Rough figures, taken from calculations and perturbed at random.

[approximate r2SCAN with HSE06 band edges] The hole barrier for CuAl on ZnS(001) (remark: this method failed its lab check) is about 1.91 eV.
The table lists the approximate r²SCAN transition level above valence band (-1/-2) for the F_S-V_S complex in 2H-MoS2 (P63/mmc, No. 194) (remark: at or just beyond a band edge in HSE06) as about 0.95 eV.
If approximate r²SCAN is used for N on P's site next to P on In's site in zinc-blende InP (F-43m), the resulting lowest energy found relative to the nearest pair (charge +2, 4.9 Å apart) is -0.17 eV.
The approximate r2SCAN+rVV10 with HSE06 band edges data give the electron barrier from the lower sheet into the upper for a vertical PdS2/PtSeTe heterostructure of monolayers as about -0.06 eV.
This section concerns the In_Ga-O_As complex in GaAs, whose metastable transition level below conduction band (+1/0) in approximate HSE06 is -0.01 eV.
